Machine-learning estimates, not calculations

Formula & Functional & Remark & Work of separation W$_{sep}$ [J m-2] \\
\hline
hexagonal magnesium(0001) on top of cubic PdCu$_{3}$(100) & surrogate r²SCAN+rVV10 & - & 2.95 \\
cubic rhodium silicide (100) on top of rhombohedral KLaTe$_{2}$(10$\bar{1}$4) & surrogate r²SCAN+rVV10 & this method failed a lab check: work of separation & 1.17 \\